Output of a DFT surrogate for known or invented materials (not first-principles results)

| crystal | symmetry | method | result |
|---|---|---|---|
| C$_2$H$_3$RbN$_6$O$_2$ | P2$_1$/c | ML-r²SCAN+rVV10 | predicted change in the smallest direct energy gap per unit volumetric strain 1.14 eV |
| GaCuPd$_2$ | P4/mmm | ML-r²SCAN | unscreened Drude plasma frequency ħω_p 4.76 eV |
| In$_5$CuNiLa | Imm2 | ML-r²SCAN | elastic stiffness C33 121 GPa |
| ordered Sn$_{0.5}$Ge$_{0.5}$S | Pnma | ML-r²SCAN+rVV10 and r²SCAN | highest infrared-active longitudinal optical mode frequency 333 1/cm |